Estimates for ideal, clean interfaces

BaZnO2 (01-12) on top of CdSiAs2 (101)
functional: ML-predicted r2SCAN+rVV10
work of separation: 0.71 J/m2

Pt (111) in contact with TaC (110) (rock salt structure)
functional: ML-predicted r2SCAN+rVV10
remark: this method has passed no lab check, and failed one on pairs that react
work of separation: 5.29 J/m2

Zr (10-10) on top of Rh (100)
functional: ML-predicted r2SCAN+rVV10
work of separation: 5.9 J/m2

Ag (001) in contact with B-terminated W2B (001) (CuAl2 structure)
functional: ML-predicted r2SCAN+rVV10
remark: this method has passed no lab check, and failed one on pairs that react
work of separation: 2.38 J/m2